Approximate values from a learned model for known or invented materials:

Calculations on monoclinic RbGdW2O8 in C2/c with ML-r²SCAN yield a m*_DOS (electrons) of 6.9 m_e.
With ML-r²SCAN, we obtain for hexagonal Y3MnAlTe7 in P6_3 a m*_DOS (electrons) of 3.0 m_e.
Calculations on Rb2CaPd2O6 in C2/m with ML-r²SCAN yield a m*_DOS (electrons) of 4.6 m_e.
Calculations on triclinic LaHo3Si3Te6S4O2 in P-1 with ML-r²SCAN yield a m*_DOS (electrons) of 1.38 m_e.
With ML-r²SCAN+U, we obtain for orthorhombic MgS2O5 in Pbcn a m*_DOS (electrons) of 2.9 m_e.
With ML-r²SCAN+rVV10, we obtain for tetragonal FrCsNa2S2 in P4mm a m*_DOS (electrons) of 0.30 m_e.
With ML-r²SCAN+rVV10, we obtain for monoclinic Te4H5ClN2O4 in P2_1/c a m*_DOS (electrons) of 2.9 m_e.
Calculations on MgFeTeSb6 in P312 with ML-r²SCAN+U yield a m*_DOS (electrons) of 1.33 m_e.
Calculations on rhombohedral Ba2AuP in R3m with ML-r²SCAN+rVV10 yield a m*_DOS (electrons) of 1.01 m_e.
Calculations on orthorhombic Ba2RuN4 in Pnma with ML-r²SCAN yield a m*_DOS (electrons) of 2.49 m_e.
With ML-r²SCAN, we obtain for orthorhombic caesium selenate (Cs2SeO4) in Pnma a m*_DOS (electrons) of 0.49 m_e.
With ML-r²SCAN+rVV10, we obtain for tetragonal Mg2F3Cl in P-4m2 a m*_DOS (electrons) of 0.48 m_e.
With ML-r²SCAN, we obtain for orthorhombic Ca2Sc2O5 in Pnma a m*_DOS (electrons) of 1.00 m_e.
Calculations on Pr2Be2SiO7 melilite with ML-r²SCAN yield a m*_DOS (electrons) of 0.93 m_e.
Calculations on monoclinic Li4CdZnSi4O12 in C2 with ML-r²SCAN yield a m*_DOS (electrons) of 0.53 m_e.
Calculations on tetragonal Fr2K2Ge2SeS6 in P-4m2 with ML-r²SCAN+rVV10 yield a m*_DOS (electrons) of 1.45 m_e.
Calculations on triclinic YAl3Cu2O8 in P-1 with ML-r²SCAN yield a m*_DOS (electrons) of 12.3 m_e.
With ML-r²SCAN, we obtain for rhombohedral SrHfN2 in R-3m a m*_DOS (electrons) of 0.67 m_e.
Calculations on rhombohedral NaVF6 in R-3 with ML-r²SCAN yield a m*_DOS (electrons) of 29 m_e.
With ML-r²SCAN+rVV10, we obtain for trigonal Pr3NdO6 in P-3m1 a m*_DOS (electrons) of 0.89 m_e.
Calculations on orthorhombic potassium tetrabromogallate (KGaBr4) in Pnma with ML-r²SCAN+rVV10 yield a m*_DOS (electrons) of 0.47 m_e.
With ML-r²SCAN, we obtain for monoclinic CsTa(VO4)2 in C2/m a m*_DOS (electrons) of 1.87 m_e.
Calculations on triclinic C11H10W4O3 in P-1 with ML-r²SCAN+rVV10 yield a m*_DOS (electrons) of 4.6 m_e.
With ML-r²SCAN, we obtain for NaTiTlSn3Ge5S15 in P-1 a m*_DOS (electrons) of 7.1 m_e.
Calculations on La14Ti12O45 in P21 with ML-r²SCAN yield a m*_DOS (electrons) of 4.5 m_e.
With ML-r²SCAN+rVV10, we obtain for SrMnAg2Ge3Te3Se5 in Pc a m*_DOS (electrons) of 0.96 m_e.
With ML-r²SCAN, we obtain for orthorhombic MgZn2CrP4 in Pmn2_1 a m*_DOS (electrons) of 2.23 m_e.
With ML-r²SCAN+rVV10, we obtain for monoclinic RbZnAsSe3 in P2_1/m a m*_DOS (electrons) of 0.73 m_e.
Calculations on trigonal Li2TiBr5Cl in P3 with ML-r²SCAN+U+rVV10 yield a m*_DOS (electrons) of 10.1 m_e.
Calculations on orthorhombic BeMn3S4 in Pmn2_1 with ML-r²SCAN+rVV10 yield a m*_DOS (electrons) of 4.7 m_e.
With ML-r²SCAN+rVV10, we obtain for Rb2Sc2ThTe6 in C2/m a m*_DOS (electrons) of 1.74 m_e.
With ML-r²SCAN+U, we obtain for rhombohedral Sr6Ta3B4SbPb2O24 in R3 a m*_DOS (electrons) of 2.9 m_e.